To the reader: each result here is what a machine-learned model estimates the named functional would give, not a calculation or measurement. Some random noise has been added.

The ML-r2SCAN value of the impurity-modified work of separation for the Pd(001)/TaN-ended tungsten carbide-type TaN(10-11) stack with 13.3 O atoms per square nanometre between the layers (remark: not checked against measurements) is 0.3 J/m².
According to ML-r2SCAN, the relaxed work of separation (cost per unit area of detaching the film, with the impurity on the more favourable face) for Ru(0001) on Hf-ended aluminium diboride-type HfB2(0001) with 3/4 ML of N trapped beneath the film (remark: not checked against measurements) equals about 1.8 J/m².
The predicted relaxed separation energy per unit area for Cu(111) on Ga2O3(010) (β-gallia structure) with Al at 1/4 monolayer coverage between them (remark: not checked against measurements), using ML-r2SCAN, is 2.1 J/m2.
Density functional theory with ML-r2SCAN+rVV10 puts the relaxed interfacial work of separation for In(101) on rock salt-type NaF(001) with S impurities at 9.6e14 cm⁻² where the two meet (remark: this method failed a lab check: a work of adhesion's change between two substrates) at about 0.3 J/m2.
Turning to rutile-type IrO2(100) covered first with N at a coverage of 0.40 ML and then with Au(001) (remark: this method has passed no lab check, and failed one on pairs that react), the ML-r2SCAN+rVV10 relaxed work of separation amounts to 0.82 J/m².
For Ir(001) on RuB2(110) (ruthenium diboride structure) with O at a coverage of 0.67 ML trapped beneath the film (remark: not checked against measurements), the interfacial work of separation (both surfaces relaxed, impurity retained by the one that binds it more strongly) expected from ML-r2SCAN is about 1.0 J/m².
The relaxed separation work obtained with ML-r2SCAN+rVV10 for Sc(0001) on B-ended ZrB2(0001) (aluminium diboride structure) with O impurities at 8.2e14 cm⁻² between them (remark: this method has passed no lab check, and failed one on pairs that react) is 7.41 J/m².
The entry for rock salt-type TiC(001) coated with W(110), with 8.3 atoms of S per square nanometre at the boundary (remark: not checked against measurements) records the ML-r2SCAN relaxed work of separation (cost per unit area of detaching the film, with the impurity on the more favourable face) as 0.6 J/m².
Here the interfacial work of separation for Pt(001) deposited over 7.3e14 atoms/cm² of Mg on O-ended PdCoO2(0001) (delafossite structure) (remark: not checked against measurements) is given by ML-r2SCAN as about 2.66 J/m2.
Q: What is the ML-r2SCAN+rVV10 work of adhesion (energy per area to part the interface into relaxed surfaces, leaving the impurity where the energy is lower) for the Nb(110)/baddeleyite-type HfO2(-111) junction incorporating 0.64 ML of P (remark: this method failed a lab check: a work of adhesion's change between two substrates)? A: about 0.8 J/m2.
The ML-r2SCAN number for the interfacial work of separation (both surfaces relaxed, impurity retained by the one that binds it more strongly) of the interface between Na(110) and Ru-ended caesium chloride-type RuSi(111) containing 10.9 Cl atoms per square nanometre (remark: not checked against measurements) is 0.8 J/m².
Evaluating the relaxed interfacial work of separation for NiAl(110) on fluorite-type CoSi2(110) with O at 4.2 atoms per nm² trapped beneath the film (remark: this method has passed no lab check, and failed one on pairs that react) with ML-r2SCAN+rVV10 gives 1.9 J/m2.
Checked the ML-r2SCAN relaxed separation energy per unit area for the Pt(111)/delafossite-type PdCoO2(01-12) stack with 5.8 atoms/nm² of O between the layers (remark: not checked against measurements) and got 1.1 J/m².
ML-r2SCAN+rVV10 | Al(001) in contact with B-ended aluminium diboride-type AlB2(0001) across an interface containing 1.3e15 N atoms per square centimetre (remark: this method has passed no lab check, and failed one on pairs that react) | relaxed film-substrate work of separation | about 0.24 J/m²
Property: film-substrate work of separation (including relaxation, with the impurity remaining on the surface where it is more stable); system: Sn(100) deposited over 11.6 atoms/nm² of N on MoB(110) (α-MoB structure) (remark: not checked against measurements); ML-r2SCAN value: 0.7 J/m².
Within ML-r2SCAN+rVV10, the relaxed film-substrate work of separation for the TiN(001)-on-YF3(010) (β-YF3 structure) interface carrying Mg at a coverage of 0.58 ML (remark: this method failed a lab check: a work of adhesion's change between two substrates) comes to 0.51 J/m².
For a film of Ni(111) on rutile-type IrO2(110) with an amount of C equivalent to 0.27 ML at the interface (remark: this method has passed no lab check, and failed one on pairs that react), we find the ML-r2SCAN+rVV10 relaxed separation energy per unit area to be 2.53 J/m².
